Co₅₂Ga₄₂Zr₆ amorphous alloy was studied in ML-r2SCAN meta-GGA (remark: a learned potential made the glass), where its volumetric mass density equals 8.26 g cm⁻³. LaPt5 on GaN(10-10) was studied in ML-r2SCAN meta-GGA, where its interfacial energy equals 1.08 J/m2.